Within ML-r²SCAN, CdMnS2 (P3m1) is found to have a CBM effective mass of 0.29 m_e.
Within ML-r2SCAN+rVV10, RbBaZnCl5 (C2/c) is found to have a CBM effective mass of 0.48 m_e.
In2Sr3O6 (I4/mmm) was studied in ML-r²SCAN, where its CBM effective mass equals 0.36 m_e.
TaFeSrO6 (P3) was studied in ML-r²SCAN, where its CBM effective mass equals 14.6 m_e.